* ScTi2 (space group Fd-3m), (100) surface: ML-r2SCAN meta-GGA (r2SCAN) adsorption energy for *F -3.22 eV
* Ni2RhSi (space group P6_3/mmc), (0001) slab: ML-r2SCAN meta-GGA (r2SCAN) adsorption energy for *H -0.62 eV